Rough figures, taken from calculations and perturbed at random

When Ga migration by the interstitial mechanism in Si2N2O in Cmc21 (orthorhombic, charge +1) is calculated with approximate r2SCAN, the migration barrier (along [0 0 1]) is 0.81 eV.